Cu2HfBr6 [R-3], (21-31) surface | ML-r²SCAN+rVV10 | E$_{vac}$ − E$_{VBM}$: 5.9 eV
monoclinic Ge1 Mg1 Sb4 Se8 (010) [Cc] | ML-r²SCAN+rVV10 | E$_{vac}$ − E$_{VBM}$: 5.3 eV
orthorhombic SrAl$_{2}$S$_{4}$ (strontium thioaluminate) [Cmc2$_{1}$], (010) face | ML-r2SCAN | E$_{vac}$ − E$_{VBM}$: 5.2 eV
ZnSe [P4/nmm], (001) surface | ML-r²SCAN+D4 | E$_{vac}$ − E$_{VBM}$: 5.8 eV
rhombohedral Mg4 O9 Pd4 (0001) [R-3m] | ML-r²SCAN+rVV10 | E$_{vac}$ − E$_{VBM}$: 5.0 eV
BaHgS2 [I4/mcm], (112) surface | ML-r²SCAN+rVV10 | E$_{vac}$ − E$_{VBM}$: 5.3 eV
tetragonal In4 Sb2 Se1 Sn1 (102) [I-42m] | ML-r²SCAN+rVV10 | E$_{vac}$ − E$_{VBM}$: 4.8 eV
SmAlO3 [Pmc21], (010) surface | ML-r²SCAN+rVV10 (remark: 4f levels left out) | E$_{vac}$ − E$_{VBM}$: 6.3 eV
cubic Mg(OH)$_{2}$ (MDH) [Fd-3m], (331) face | ML-r2SCAN | E$_{vac}$ − E$_{VBM}$: 5.6 eV
tetragonal Be2 O3 Zn1 (116) [I-4m2] | ML-r2SCAN | E$_{vac}$ − E$_{VBM}$: 6.4 eV
tetragonal Al1 Lu1 O4 Sr1 (100) [I4mm] | ML-r2SCAN | E$_{vac}$ − E$_{VBM}$: 4.6 eV
monoclinic K1 Rb1 S2 Se1 Si1 (11-1) [C2/m] | ML-r²SCAN+rVV10 | E$_{vac}$ − E$_{VBM}$: 4.6 eV
tetragonal Ba1 K1 P1 (110) [P4/nmm] | ML-r2SCAN | E$_{vac}$ − E$_{VBM}$: 2.3 eV
trigonal As2 Cs1 Li1 Zn2 (0001) [P-3m1] | ML-r²SCAN+rVV10 | E$_{vac}$ − E$_{VBM}$: 1.2 eV
triclinic Cs2 Mo3 O12 Ti1 (010) [P1] | ML-r2SCAN | E$_{vac}$ − E$_{VBM}$: 6.8 eV
trigonal Y$_{2}$O$_{2}$S (diyttrium dioxide sulfide) [P-3m1], (01-11) face | ML-r²SCAN+rVV10 | E$_{vac}$ − E$_{VBM}$: 5.4 eV
monoclinic Bi1 O3 Sb1 (10-1) [C2/c] | ML-r2SCAN | E$_{vac}$ − E$_{VBM}$: 5.2 eV
hexagonal Al1 F1 S1 (11-20) [P-6m2] | ML-r2SCAN | E$_{vac}$ − E$_{VBM}$: 7.2 eV
orthorhombic LiSbO$_{3}$ (lithium metaantimonate) [Cmcm], (010) face | ML-r2SCAN | E$_{vac}$ − E$_{VBM}$: 6.4 eV
trigonal Ge3 O8 Ti1 (10-12) [P3$_{2}$21] | ML-r2SCAN | E$_{vac}$ − E$_{VBM}$: 7.9 eV
monoclinic Hg1 O4 Sm2 (001) [C2/m] | ML-r2SCAN (remark: 4f levels left out) | E$_{vac}$ − E$_{VBM}$: 6.2 eV
tetragonal In1 Li3 P2 (101) [I-42d] | ML-r2SCAN | E$_{vac}$ − E$_{VBM}$: 3.9 eV
monoclinic Ba2 P2 Sn1 (11-1) [P2$_{1}$/c] | ML-r²SCAN+rVV10 | E$_{vac}$ − E$_{VBM}$: 3.1 eV